Rough figures, taken from calculations and perturbed at random

| compound | system | theory | remark | result |
|---|---|---|---|---|
| monoclinic HfO2 | Si_Hf-Sr_Hf pair | approximate HSE06 | the host may rearrange around Si_Hf–Sr_Hf(0); the host may rearrange around Sr_Hf(0) | binding energy (attraction positive) for Si_Hf(0) + Sr_Hf(0) → Si_Hf–Sr_Hf(0) 1.75 eV |
| 4H-SiC | extra, interstitial fluorine atom beside arsenic at a silicon site | approximate HSE06 | - | binding energy when E_F lies at mid-gap 0.59 eV |